Approximate values from a learned model.

| Compound | Space group | System | Theory | Remark | Result |
|---|---|---|---|---|---|
| Ag5As2 | Ibam, No. 72 | (010)-oriented surface | ML-r2SCAN meta-GGA | - | vacuum work function 4.71 eV |
| MgBeO2 | P41212 | - | ML-r2SCAN+rVV10 | without LO-TO splitting | highest phonon wavenumber at q = 0 (without LO–TO splitting) 880 cm^-1 |
| BaNa2MgNpSiSe7 | C2/c, No. 15 | temperature: 300 | ML-r2SCAN meta-GGA | - | Tr(κL)/3 of the isotopically pure material at room temperature (BTE, r2SCAN functional) 0.66 W/(m·K) |
| NaCaSb | P4/nmm, No. 129 | (001)-oriented surface | ML-r2SCAN meta-GGA | - | ionization potential 3.24 eV |
| GaAlBN3 | R3m, No. 160 | (0001)-oriented surface | ML-r2SCAN meta-GGA | - | surface energy per unit area 2.05 J/m^2 |
| Co | I-43m | (110) surface | ML-r2SCAN meta-GGA | - | O adsorption energy (r2SCAN) -0.32 eV |
| HgCd3Te4 | Pmn21 | Te on Hg's site | ML-DD-RSH-CAM | further charges may be stable | E(1+/0) - E_VBM 0.42 eV |
| HgZn2S3 | Imm2 | temperature: 300 | ML-r2SCAN+rVV10 | - | Tr(κL)/3 of the isotopically pure material at room temperature (BTE, r2SCAN functional) 3.06 W/(m·K) |
| LuIrGe | Pnma, No. 62 | (031)-oriented surface | ML-r2SCAN meta-GGA | - | surface energy per unit area 1.62 J/m^2 |
| Mo2Co2BeSi | Cmcm, No. 63 | (010)-oriented surface | ML-r2SCAN meta-GGA | - | surface energy per unit area 2.83 J/m^2 |
| Sr4Ta6O19 | I23, No. 197 | (100)-oriented surface | ML-r2SCAN meta-GGA | - | ionization potential 6.56 eV |
| Ta3Ir3Bi2 | P-1, No. 2 | - | ML-PBEsol with spin–orbit coupling | - | electron-phonon resistivity at 300 K 92 μΩ-cm |
| NbSnTeSe glass (atomic ratio Nb:Sn:Te:Se = 10:9:33:48) | - | - | ML-r2SCAN+rVV10 | a learned potential made the glass | Young's modulus 20.1 GPa |
| LaInO3(010) (orthorhombic perovskite structure)/Au(001) interface | - | - | ML-r2SCAN+rVV10 | this method failed a lab check | interfacial cleavage energy 1.57 J/m^2 |
| CaNiTh3O8 | R-3m, No. 166 | - | ML-r2SCAN+U and HSE06 | - | εs 23.3 |
| Zr4Co6P3Rh4 | C2, No. 5 | (22-1)-oriented surface | ML-r2SCAN meta-GGA | - | surface energy per unit area 2.13 J/m^2 |
| InSiTe glass (atomic ratio In:Si:Te = 11:30:59) | - | - | ML-r2SCAN with HSE06's shift | a learned potential made the glass; this method failed a lab check | predicted Tauc band gap 1.15 eV |
| dialuminium titanium pentaoxide | Cmcm, No. 63 | - | ML-r2SCAN, quasi-harmonic to first order | - | average linear CTE at room temperature (r2SCAN) 6.9 ppm/°C |
| Si3As3RhSe4 | P2/c, No. 13 | - | ML-r2SCAN+rVV10 | - | effective hole mass 0.69 m_e |
| Cu2ZrSe3 | C2/m, No. 12 | (20-1)-oriented surface | an ML model of the study of adsorption in HSE06 (starting from r2SCAN's structures) | - | HSE06 adsorption energy of S 0.61 eV |
| molybdenum | - | dilute Ag impurity | ML-r2SCAN meta-GGA | - | heat of solution ΔH_sol from the pure element 1.98 eV |
| copper manganese tin sulfide | I-42m, No. 121 | interstitial S (S(i)) diffusion, path: the easiest | ML-r2SCAN+rVV10 on a learned potential's paths | - | migration energy barrier 0.49 eV |
| RhAsSe | R-3, No. 148 | - | ML-r2SCAN+rVV10 | - | predicted band gap 0.85 eV |
| ZnAs2O4 | P42/mbc | Sn on As's site | ML-DD-RSH-CAM | further charges may be stable | E(1+/0) - E_VBM 1.95 eV |
| CsNaPbO3 | Cmcm, No. 63 | (110)-oriented surface | ML-r2SCAN+rVV10 | - | ionization potential 4.02 eV |
| La5RhAg4 | P4/mmm, No. 123 | - | ML-r2SCAN meta-GGA | - | bulk modulus B0 58 GPa |
| MgAl2GeN4 | I-4, No. 82 | temperature: 300 | ML-r2SCAN meta-GGA | - | Tr(κL)/3 of the isotopically pure material at room temperature (BTE, r2SCAN functional) 94 W/(m·K) |
| Al12CrNi15Ge | Im-3 | (100) surface | ML-r2SCAN meta-GGA | - | vacuum work function 4.57 eV |
| Hf6Mg2ZrP10 | P4/mmm | - | ML-DFT (PBEsol) | - | formation energy from the elements -1.11 eV per atom |
| amorphous Te34Pb31Si21La14 oxide | - | - | ML-r2SCAN meta-GGA | a learned potential made the glass | total dielectric constant (electronic + ionic) 16.4 |
| In0.25Al0.125Ga0.625N/AlN heterojunction, coherently strained to (10−10)-oriented In0.3125Al0.6875N | - | - | ML-HSE06 with spin–orbit coupling | this method failed a lab check | conduction band step from the first layer to the second layer 1.56 eV |
| elemental manganese | P4132, No. 213 | dilute Al impurity | ML-r2SCAN meta-GGA | - | heat of solution ΔH_sol from the pure element -0.66 eV |